Machine-learning estimates for known or invented materials (not calculations):

Formula, Space group, System, Method, Remark, Result
"NaTaO3/Sr0.5Ca0.5Hf0.25Sn0.75O3 heterojunction, coherently strained to (001)-oriented GdScO3", -, -, an ML model of a dielectric-dependent hybrid + SOC, this method failed a lab check, electron barrier from the first layer into the second 0.91 eV
RbB(SO4)2, "R-3m, no. 166", -, ML-r2SCAN+rVV10, -, formation energy -1.83 eV per atom
Ti2Ir5Ga(201), "P4/mmm, no. 123", -, ML-r2SCAN, -, work function 4.88 eV
a-Sm0.5Ge0.5O1.5N0.17 deposited on GaN, -, -, ML-r2SCAN with hybrid band edges, a learned potential made the glass; this method failed a lab check; 4f levels left out, electron barrier 1.29 eV
SrGeSe2, C2/c, -, ML-r2SCAN+rVV10, without LO-TO splitting, highest zone-center phonon 195 cm⁻¹
Ti4SnSi3(012), "P2_1/m, no. 11", -, ML-r2SCAN, -, work function 4.31 eV
ScTiCN(10-14), "R3m, no. 160", -, an ML model of the study of adsorption in HSE06 (starting from r2SCAN's structures), -, adsorption energy of H by HSE06 -0.90 eV
TiIr on InGaAs2(001), -, -, ML-r2SCAN with HSE06 band edges, this method failed a lab check, electron barrier -0.18 eV
"a-ZrO2/crystalline Hf3MoC4 interface, with 4.5 O/nm² at the interface", -, -, ML-r2SCAN, a learned potential made the glass; this method failed a lab check, effective work function 3.63 eV
MgNi18Sn2Te6(001), "I-4m2, no. 119", -, ML-r2SCAN+rVV10, -, surface energy 0.30 J/m²
BaMgCdBi2, P3m1, -, ML-r2SCAN+rVV10, without LO-TO splitting, highest zone-center phonon 202 cm⁻¹
MgAu(SeO3)2, "C2/m, no. 12", -, ML-r2SCAN, -, hole mass 7.0 m_e
Nb3Ga2–AlP(001) interface, -, -, ML-r2SCAN, -, interface energy 1.00 J/m²
W, Pm-3n, dilute Sr solute, ML-r2SCAN, -, heat of solution from its element 6.52 eV
"melt-quenched amorphous As-S-Ag (38 at.% S and 13 at.% Ag, balance As)", -, -, ML-r2SCAN+rVV10, a learned potential made the glass, formation energy 0.00 eV/atom
ScAl3N4, "Cm, no. 8", "point defect N_i, at the chemical potential limit most favorable to the defect", ML-r2SCAN with HSE06 band edges, further charges may be stable, formation energy with Fermi level in mid gap 4.16 eV
melt-quenched amorphous Al38.9Zr2.5O49.2N9.4, -, -, ML-r2SCAN+rVV10, a learned potential made the glass, Young's modulus 171 GPa
CoAl(110)/InTaO4(010), -, -, ML-r2SCAN+rVV10 with HSE06 band edges, -, electron barrier 1.50 eV
Nb3Mo13, "Amm2, no. 38", -, ML-r2SCAN, -, plasma frequency 7.22 eV
"monoclinic YNbO4(22-1)/rhombohedral La2GeI2(0001) interface, fit 2", -, -, ML-r2SCAN+rVV10 with HSE06 band edges, -, valence offset (film less substrate) -2.97 eV
Cs4Cd3Br10, "I4/mmm, no. 139", -, ML-r2SCAN+rVV10, -, electron effective mass 0.33 electron masses
Sr3Ca3Sn3Ge2Sb10, "P1, no. 1", -, "ML-HSE06, on the structure from r2SCAN", -, electronic permittivity in HSE06 13.0
Y2Te3, "P-1, no. 2", T/K = 300, ML-r2SCAN+rVV10, -, isotopically pure lattice thermal conductivity 2.55 W/(m K)
La4CoIr, "P2_1/m, no. 11", -, "ML-r2SCAN, quasi-harmonic to first order", -, mean linear thermal expansion at 300 K by r2SCAN 8.5 10⁻⁶/K
Zr(10-10)/1L GaS, -, -, ML-r2SCAN+rVV10 with HSE06 band edges, this method failed a lab check, electron barrier 1.74 eV
Pt3Sn(111) on ZrSiO4(101) (zircon structure), -, -, ML-r2SCAN+rVV10 with HSE06 band edges, -, electron barrier 3.47 eV
hexagonal TaB2(10-12) on a rhombohedral MgCN2(11-20) substrate, -, -, ML-r2SCAN+rVV10 with HSE06 band edges, this method failed a lab check, electron barrier 1.96 eV
(PF4)2C6O8P6, "P2_1, no. 4", -, ML-r2SCAN+rVV10, -, hole mass 3.4 m_e
LuTi8O6, "P-1, no. 2", -, ML-r2SCAN, -, bulk modulus 174 GPa
Ru, "P6_3/mmc, no. 194", isolated V impurity, ML-r2SCAN, -, heat of solution from its element -0.66 eV
orthorhombic GdScO3(001)/hexagonal MoTe2(0001) interface, -, -, ML-r2SCAN+rVV10 with HSE06 band edges, 4f levels left out, valence offset (film less substrate) -1.37 eV
Pt2PdGe, "P4/mmm, no. 123", -, ML-HSE06, -, estimated band gap 0.00 eV